Properties predicted by machine learning for real and hypothetical materials.

We ran ML-r2SCAN+rVV10 on Sr3ThSe7 in C222 and found that its average volume per atom is 28.7 Å³/atom.

We ran ML-r2SCAN+rVV10 on Mg2NiP2 in C2/m and found that its predicted band gap including spin-orbit coupling is 0.00 eV.

We ran ML-r²SCAN on CeSnO2F in R3 and found that its density of states effective mass of holes is 29.3 m_0.

We ran ML-r²SCAN on ordered Sr0.25Ca1.75Si2Hg in Cm and found that its ratio of absorption cross-section to particle volume for a small sphere suspended in water at wavelengths of 400 to 700 nm is 11.7 μm²/μm³.

When PdSe (palladium monoselenide) in P4_2/mmc (at a temperature of 300 K) is calculated with ML-r²SCAN, the coherences' conductivity κ_C as a percentage of total lattice thermal conductivity is 0.3.

We ran ML-r2SCAN shifted to the HSE06 gap on Na2MoO3(SeO3) in Pnma and found that its direct absorption onset at α = 1 μm⁻¹ is 4.75 eV.

We ran ML-r²SCAN on PbThO4 in I4_1/a and found that its sub-bandgap reflectance is 0.157.

We ran ML-r²SCAN on Ba2Y2Mg6Ge9 in P6mm and found that its average volume per atom is 23.3 Å³/atom.

We ran ML-r²SCAN on Ba3Cu2In4 in C2/m and found that its shear wave velocity is 1.67 km/s.

When Mg4NiCu3 in Pmm2 is calculated with ML-r²SCAN, the absolute spin polarisation at the Fermi level is 3.3 %.

We ran ML-r²SCAN on Ga2S3 (gallium sesquisulfide) in Cc (at a temperature of 300 K) and found that its lattice thermal conductivity along [001] is 10.0 W/m·K.

We ran ML-r²SCAN on Na2Zn(TiO3)2 in P21/c and found that its centroid of the phonon DOS is 343 1/cm.